Estimates, from a fitted model

Columns: ML-estimated band-gap energy [eV]; ML-estimated Debye temperature Θ_D [kelvins]; ML-estimated elastic modulus [GPa]
Cu2Sn0.62Si0.38S3: 1.4 305 77
Tl4Cd0.75Cu0.25Br6: 2.4 115 20.4
RbHI2: 4.9 107 12.4
Ba2BN2Cl: 3.5 198 37.6
Na3GaSe3: 2.8 203 27.4
La1.2Ca2.7MnS7.23O0.08: 1.6 299 73
cubic CsAl0.7W1.3O6 (space group Fd-3m, no. 227): 4.2 310 91
YNb3O6: 1.3 523 223
ordered Rb1.5Li0.5MoO4: 4.6 233 31.3
Mg0.25Mn0.75GeN2: 2.7 553 195
tetragonal Sr3Si2O5F4 (space group I4/mmm, no. 139): 7.3 419 100
SbTeBr: 1.4 148 28.6
YTlS2: 2.1 228 68
Rb0.98Cs0.02CuCl3: 2.3 175 22.8
GdTmO3: 5.8 400 194
NaTa3(TeO6)2: 4.1 334 114
ZrS1.22Se0.78: 1.5 247 61
Hf2Se5: 1.0 199 56
InP0.95Sb0.05: 1.2 295 82
CsInBr4: 3.9 109 13.0
K2Si3Hg6PdSe14: 1.8 156 34.6
beryllium arsenide: 1.3 495 130
Ga2Mg6Se11Sn: 2.2 235 48.4
ordered GeTe1.5Se0.5: 0.62 163 31.4